Estimated by a model fitted to DFT

At the estimated HSE06 level, the N_i defect and Te at a site normally held by O side by side in monoclinic HfO2 (space group P21/c) (remark: shallow levels aren't counted) shows a ε(+1/-1) − E_V of 2.84 eV.